Approximate values: calculated results with some random noise added.

Checked the approximate HSE06 hybrid DFT migration barrier (within the (0 0 1) plane) for migration of the C_N–V_N pair in aluminum nitride (No. 186, wurtzite, q = 0) and got about 4.9 eV.
Note that the approximate r2SCAN meta-GGA migration barrier (in all three dimensions) for migration of the Cr_Ag–V_Ag pair in elemental silver (No. 225, fcc) is 0.9 eV.
With the approximate HSE06 hybrid DFT functional, the migration barrier (in all three dimensions) for Ta migration by the interstitial mechanism in AlAs (F-43m, zinc-blende, charge +2, unpaired electrons: 3) (remark: If the spin changes on the way, to 1 unpaired electrons, the barrier in r2SCAN could be as low as 2.27 eV; If the spin changes on the way, to 1 unpaired electrons, the barrier in HSE06 could be as low as 2.34 eV) works out to about 2.2 eV.
With the approximate r2SCAN meta-GGA functional, the migration barrier (within the (0 0 1) plane) for Sn migration by the vacancy mechanism in SiC (P63mc, 4H, on Si's site, paired with a vacancy of Si, charge 0, unpaired electrons: 2) works out to 5.41 eV.
In the approximate HSE06 hybrid DFT description of migration of the S_O–V_O pair in zirconium orthosilicate (No. 141, zircon-type, q = 0) (remark: At the highest saddle the closed shell isn't the lowest electronic state), the migration barrier (in all three dimensions) is 3.70 eV.
For H migration by the interstitial mechanism in C (Fd-3m, diamond-cubic, charge -1), we find the approximate HSE06 hybrid DFT migration barrier (in all three dimensions) to be about 2.8 eV.
Question: For Zr migration by the interstitial mechanism in SiGe (F-43m, ordered zinc-blende, charge +1, unpaired electrons: 3) (remark: If the spin changes on the way, to 1 unpaired electrons, the barrier in r2SCAN could be as low as 1.99 eV; If the spin changes on the way, to 1 unpaired electrons, the barrier in HSE06 could be as low as 2.05 eV), what is the migration barrier (in all three dimensions) in approximate HSE06 hybrid DFT? Answer: 2.47 eV.
Q: What is the approximate r2SCAN meta-GGA migration barrier (along [0 0 1]) for migration of the Zr interstitial in silicon nitride (No. 176, β-phase, q = +2, unpaired electrons: 2)? A: 0.37 eV.
Here the migration barrier (in all three dimensions) for migration of the Au interstitial in carbon (No. 227, diamond-cubic, q = +1) is given by approximate HSE06 hybrid DFT as about 5.3 eV.
Note that the approximate HSE06 hybrid DFT migration barrier (along [0 1 0]) for migration of the N_O–V_O pair in gallium(III) oxide (No. 12, β-phase, q = -1) is 4.25 eV.
Using approximate r2SCAN meta-GGA, we find that the migration barrier (within the (0 0 1) plane) for migration of the Zr interstitial in molybdenum disulphide (No. 194, bulk 2H, q = 0) (remark: In r2SCAN a form with the displaced host atom further from the guest, or the host further rearranged, lies up to 0.3 eV below the lowest compact form) is about 1.3 eV.
Using approximate HSE06 hybrid DFT, we find that the migration barrier (within the (0 0 1) plane) for migration of the Cl interstitial in silicon carbide (No. 186, 4H, q = -1) is about 1.76 eV.
In approximate HSE06 hybrid DFT, the migration barrier (in all three dimensions) associated with Mn migration by the interstitial mechanism in AlAs (F-43m, zinc-blende, charge +2, unpaired electrons: 5) is 1.21 eV.
For the migration barrier (within the (0 0 1) plane) for migration of the Ru interstitial in yttrium oxyfluoride (No. 166, rhombohedral, q = +2) (remark: r2SCAN's barrier changed by +0.42 eV from the smaller supercell to the larger, so it may not be converged in the cell's size; In r2SCAN the search met a form with two or more host atoms on other elements' sites, 3.0 eV under the path's top; If the spin changes on the way, to 2 unpaired electrons, the barrier in r2SCAN could be as low as 4.18 eV; If the spin changes on the way, to 2 unpaired electrons, the barrier in HSE06 could be as low as 4.18 eV), the approximate r2SCAN meta-GGA value is about 5.0 eV.
